Properties predicted by machine learning for known or invented materials

When Hf3SnO8 (Pmmm) is calculated with ML-G0W0 with spin-orbit coupling, the estimated band gap is 4.90 eV.